# Surrogate-model predictions for real and hypothetical materials (not first-principles results)

Crystal; Symmetry; Theory; Plasma energy [eV]
MnIrAs2; P4/mmm; ML-r²SCAN; 4.98
Ta2MnFe3; R-3m; ML-r²SCAN; 2.95